Estimated by a model fitted to DFT

Crystal & Case & Method & Binding energy (positive if they attract) (Fermi level at the valence band's top) [eV] \\
\hline
3C-SiC & pair made of a substitutional vanadium impurity at the Si site and a vacancy on the Si sublattice & ML-predicted HSE06 & 0.05 \\